| crystal | space group | functional | static dielectric constant ε0 |
|---|---|---|---|
| LiBiS₂ | C2/c, No. 15 | ML-r²SCAN+rVV10 and PBEsol+U | 109 |